Machine-learning estimates, not calculations

Calculations on orthorhombic Hf3AlN(001)/orthorhombic YSi(010) with estimated r2SCAN+rVV10 yield a work of separation of 1.9 J/m².
With estimated r2SCAN+rVV10, we obtain for hexagonal Hf3Al3C5(0001)/orthorhombic CrB(010) a work of separation of 4.1 J/m².
Calculations on double perovskite Ca3WO6(010)/cubic CoAl2O4(110) with estimated r2SCAN+rVV10 yield a work of separation of 2.8 J/m².
Calculations on hexagonal MoP(10-10)/tetragonal NbP(001) with estimated r2SCAN+rVV10 yield a work of separation of 5.2 J/m².
With estimated r2SCAN+rVV10, we obtain for cubic Laves phase NdMg2(110)/chalcopyrite AgAlTe2(110) (remark: this method failed a lab check: work of separation) a work of separation of 1.6 J/m².
Calculations on cubic LaPd3(110)/cubic Nb3Pt(110) with estimated r2SCAN+rVV10 yield a work of separation of 4.1 J/m².
Calculations on trigonal Zr5Te6(10-11)/cubic ErSb(100) with estimated r2SCAN+rVV10 yield a work of separation of 0.7 J/m².
Calculations on monoclinic PbTi3O7(001)/orthorhombic Ag3PSe4(010) with estimated r2SCAN+rVV10 yield a work of separation of 0.5 J/m².
With estimated r2SCAN+rVV10, we obtain for cubic VH2(111)/orthorhombic BaCl2(001) (remark: this method failed a lab check: work of separation) a work of separation of 0.3 J/m².
Calculations on cubic HfW2(110)/trigonal Te(10-10) with estimated r2SCAN+rVV10 (remark: this method failed a lab check: work of separation) yield a work of separation of 3.4 J/m².
Calculations on Pm-3m Fe4N(100) on F-43m LiAlSi(100) with estimated r2SCAN+rVV10 (remark: this method failed a lab check: work of separation) yield a work of separation of 3.3 J/m².
With estimated r2SCAN+rVV10, we obtain for tetragonal MoO2(101)/trigonal SrMg2Sb2(10-11) (remark: this method failed a lab check: work of separation) a work of separation of 1.3 J/m².